Estimates, from a fitted model

For each compound: ML-estimated Debye temperature [kelvins]; ML-estimated atomic volume [Å³]; ML-estimated highest Γ-point phonon frequency [THz]
RbSe2V2 | 218 23 8.65
Ir0.58Rh0.36Se1.9S0.1 (Pa-3, no. 205) | 243 18.4 9.14
As2BaCrRu | 257 21 8.80
BiDy2S4 | 238 23 9.83
F2Fe2OSn2Te2 | 188 20 14.3
YMn6Sn2.47Ge3.53 | 345 16.4 8.56
NiPb4 | 133 25 4.41
As0.95O0.05 | 229 23 13.0
Ba10Cu5O29Sb10 | 267 17.5 21.4
Ta5SPd3 | 252 16.2 11.6
AlSe5Sr2Y | 243 27 11.2
MgNi3O (Pm-3m, no. 221) | 385 11.1 13.6
Te2.9WS0.1 | 136 29 9.21
Al4Ce3Pd10Te8 | 185 22 9.08
CuInP2O6 | 373 12.8 34.0
TlHf5In4 | 241 22 5.58